Rough figures, taken from calculations and perturbed at random

{"formula": "alpha-Al2O3", "sg": "R-3c", "case": "carbon atom occupying an aluminum site paired with a Ca_Al substitution", "xc": "approximate HSE06", "-2/-3 level, VBM-referenced [eV]": 6.37}
{"formula": "zinc-blende ZnTe", "case": "H atom at an interstitial site, q = -1", "xc": "approximate HSE06", "migration barrier (in all three dimensions) [eV]": 0.81}
{"formula": "AlN", "sg": "P63mc", "case": "Ca on interstitial sites carrying total charge +2, wurtzite", "xc": "approximate r2SCAN", "migration barrier (within the (0 0 1) plane) [eV]": 0.73}
{"formula": "monoclinic ZrO2", "case": "-1 state of As in interstitial configuration", "xc": "approximate r2SCAN", "migration barrier (within the (1 0 0) plane) [eV]": 1.54}
{"formula": "Si-I", "case": "complex of Ga on the Si site and a Se atom occupying a Si site", "xc": "approximate HSE06", "+1/0 transition level relative to the CBM (downward) [eV]": 0.84}
{"formula": "InGaZnO4", "sg": "P2/m", "case": "V_Ga-V_O pair, an ordered alloy", "xc": "approximate HSE06", "remark": "the host may rearrange around v_Ga–v_O(+2); a lower state of v_Ga–v_O(+2) may be missing; the host may rearrange around v_Ga(0); v_Ga can rearrange into a lower defect", "fixed-charge binding energy for v_Ga(0) + v_O(+2) → v_Ga–v_O(+2) [eV]": 1.73}
{"formula": "tetragonal GeO2", "case": "complex of aluminum on the germanium site and a hydrogen interstitial", "xc": "approximate HSE06", "binding energy at E_F = the conduction band's bottom [eV]": 0.49}
{"formula": "diamond (C)", "case": "N on C's site next to interstitial H", "xc": "approximate HSE06", "transition level below conduction band (+1/0) [eV]": 4.07}
{"formula": "4H-SiC", "case": "N replacing a C atom next to a N atom at an interstitial site", "xc": "approximate HSE06", "remark": "N_i can rearrange into a lower defect", "binding energy with the Fermi level at the conduction band's bottom [eV]": 1.61}
{"formula": "α-quartz SiO2", "sg": "P3221", "case": "complex of a C_O substitution and a vacant O site", "xc": "approximate HSE06", "remark": "C_O–v_O(-2) has rearranged away from the named sites", "binding energy (positive if they attract) (C_O(-2) + v_O(0) → C_O–v_O(-2)) [eV]": 1.34}
{"formula": "sinoite (Si2N2O)", "case": "vacant O site beside an O vacancy", "xc": "approximate HSE06", "charge-conserving binding energy for v_O(-1) + v_O(0) → v_O–v_O(-1) [eV]": 0.43}
{"formula": "zinc-blende GaAs", "sg": "F-43m", "case": "substitutional N on the As site with the Ga_As substitutional defect as its nearest neighbour", "xc": "approximate HSE06", "binding energy of the complex formed via Ga_As(0) + N_As(0) → Ga_As–N_As(0) [eV]": 0.43}
{"formula": "zinc-blende AlAs", "case": "Sb_int carrying total charge +1", "xc": "approximate r2SCAN", "migration barrier (in all three dimensions) [eV]": 1.18}
{"formula": "Hf0.5Zr0.5O2 in hafnia's polar orthorhombic form, with Hf and Zr in alternate (001) planes", "case": "nearest-neighbour configuration of Y occupying one Zr site and the H_i defect", "xc": "approximate HSE06", "E_B (neutral) [eV]": 4.69}
{"formula": "cuprite Cu2O", "case": "V_Cu-V_O complex", "xc": "approximate HSE06", "binding energy (positive if they attract) (v_Cu(-1) + v_O(0) → v_Cu–v_O(-1)) [eV]": -0.5}
{"formula": "cubic Sc2O3", "sg": "Ia-3", "case": "Si occupying one Sc site directly beside N at a site normally held by O", "xc": "approximate HSE06", "location of ε(+2/+1) above the valence band edge [eV]": 1.91}
{"formula": "hafnon, HfSiO4", "case": "first-neighbour pair formed by the O monovacancy and N on the O sublattice", "xc": "approximate HSE06", "ε(+2/+1) − E_V [eV]": 1.86}
{"formula": "monoclinic HfO2", "case": "In_Hf-La_Hf complex", "xc": "approximate HSE06", "remark": "the host may rearrange around In_Hf–La_Hf(0)", "neutral-state association energy [eV]": 1.14}
{"formula": "Y3Al5O12", "sg": "Ia-3d", "case": "+2 state of S substituting O and migrating via a O vacancy, garnet", "xc": "approximate r2SCAN", "diffusion barrier (in all three dimensions) [eV]": 2.38}
{"formula": "hexagonal GaN", "case": "nearest-neighbour pair of As substituting for N and C at a site normally held by N", "xc": "approximate HSE06", "transition level above valence band (+1/0) [eV]": 1.34}
{"formula": "c-In2O3", "case": "Ge on In's site next to Ge on In's site", "xc": "approximate HSE06", "binding energy for E_F pinned at the host's own trapped hole's level [eV]": -0.28}
{"formula": "anatase TiO2", "case": "nearest-neighbour configuration of a single F atom replacing O and Nb substituting for Ti", "xc": "approximate HSE06", "equilibrium binding energy at mid-gap [eV]": 0.01}
{"formula": "zinc-blende CdTe", "case": "complex of Ga at a Cd site and substitutional In on the Cd sublattice", "xc": "approximate HSE06", "Fermi-level-dependent binding energy at the conduction band's bottom [eV]": -0.09}
{"formula": "β-Si3N4", "case": "C_N-Si_N complex", "xc": "approximate HSE06", "remark": "the host may rearrange around C_N–Si_N(+4); C_N–Si_N(+4) may not be converged; the host may rearrange around C_N–Si_N(+2)", "transition level for +4/+2 relative to the VBM [eV]": -0.25}